Estimates, from a fitted model

# ML-estimated band gap [electron volts]; ML-estimated melting point [kelvins]
Nd1.55La0.45Zr2O7 [Fd-3m]: 4.88 2447
ZnAl4As4S: 2.20 1823
Li4.6In0.4TeO6: 4.48 1380
Co0.7B0.3Br3: 2.48 469
SrHfBe2O5: 5.91 2054
SnSe0.97S0.03: 0.87 1038
Li3WClO4: 5.19 1090
Ca2S2O7: 7.72 1314
K2CrSi2BiO8: 2.72 1476
Na2In2SiSnSe7: 2.29 871
Br0.04Cl0.96: 3.11 189
Ca6Ta6Pb6I4O25: 3.20 1599
Sn3P4: 0.87 885
Cd0.9991Cr0.0009Se: 1.76 1526
Yb4GaAsS9: 1.82 1468
NbAs0.43O1.57: 0.41 1886